Estimates for ideal, clean interfaces

{"compound": "R-3m Bi(0001) on P-3m1 AgScSe2(0001)", "method": "ML-estimated r2SCAN+rVV10", "remark": "this method failed a lab check: work of separation", "ideal work of separation [J/m2]": 0.73}
{"compound": "nickel monoboride (010) (Cmcm) on top of TaRuSb (110) (F-43m)", "method": "ML-estimated r2SCAN+rVV10", "remark": "this method failed a lab check: work of separation", "ideal work of separation [J/m2]": 2.83}
{"compound": "Ir3Si4 (100) (Pnma) on top of palladium (110) (Fm-3m)", "method": "ML-estimated r2SCAN+rVV10", "ideal work of separation [J/m2]": 4.69}
{"compound": "I41/amd TbPO4(100) on R-3m KYS2(0001)", "method": "ML-estimated r2SCAN+rVV10", "ideal work of separation [J/m2]": 0.31}
{"compound": "gallium fluoride (0001) (R-3c) on top of In4Sn3O12 (001) (P-1)", "method": "ML-estimated r2SCAN+rVV10", "ideal work of separation [J/m2]": 1.39}
{"compound": "Ti4O5 (101) (I4/m) on top of lead metaantimonate (10-11) (P-31m)", "method": "ML-estimated r2SCAN+rVV10", "remark": "this method failed a lab check: work of separation", "ideal work of separation [J/m2]": 4.03}
{"compound": "tetrairon nitride (100) (Pm-3m) on top of K2HgO2 (001) (I4/mmm)", "method": "ML-estimated r2SCAN+rVV10", "remark": "this method failed a lab check: work of separation", "ideal work of separation [J/m2]": 2.07}
{"compound": "NiAl(110) on GaN(11−20) (wurtzite structure)", "method": "ML-estimated r2SCAN+rVV10", "remark": "this method failed its lab check", "ideal work of separation [J/m2]": 1.63}
{"compound": "P-62m Pd2Ge(10-10) on Pnma Ni3B(001)", "method": "ML-estimated r2SCAN+rVV10", "ideal work of separation [J/m2]": 3.69}
{"compound": "ruthenium aluminide (100) (Pm-3m) on top of cadmium selenide (110) (F-43m)", "method": "ML-estimated r2SCAN+rVV10", "remark": "this method failed a lab check: work of separation", "ideal work of separation [J/m2]": 2.51}
{"compound": "zirconium silicon selenide (001) (P4/nmm) on top of dinickel silicide (100) (Pnma)", "method": "ML-estimated r2SCAN+rVV10", "ideal work of separation [J/m2]": 1.39}
{"compound": "sodium bromide (110) (Fm-3m) on top of indium monosulfide (101) (Pnnm)", "method": "ML-estimated r2SCAN+rVV10", "ideal work of separation [J/m2]": 0.34}